FeTiP amorphous alloy (atomic ratio Fe:Ti:P = 61:20:19) | ML-DFT-r2SCAN (remark: a learned potential made the glass; the modulus is about 15% above a fully relaxed glass's) | Young modulus 145 GPa